Estimates, from a fitted model

# ML-estimated in-plane lattice constant [Å]; ML-estimated volume per atom [Å³]
Y3Cu9S19H19Cl8 (R-3), 9.72 16.65
S0.19Pd0.81 (Fm-3m), 5.733 14.64
BaCdMo2O8 (I4_1/a), 5.572 15.15
Ca2AsI0.95Br0.05 (R-3m), 4.437 30.9
Co2Ge5 (I4/mmm), 5.882 15.03
FeSr2S3AsTe (P4/nmm), 6.88 24.7
GdRb3Ge2O7 (P6_3/mcm), 9.33 17.99
Pt3Cd5 (I4/mcm), 7.22 18.97
CeSi2Pt3 (P6/mmm), 5.463 17.27
Mg2Na2Se3O12 (P2_13), 8.41 12.64
Ti3AgH3 (Pm-3n), 5.970 10.58
Sn2Mo (P6/mmm), 6.67 20.4
FeMgLiF6 (P4_2/mnm), 4.930 10.95
RbNa2Sn17 (Fd-3m), 15.37 30.6
Ge12HoPt4 (Im-3), 8.26 18.42
DySiPb (P63mc), 4.266 23.5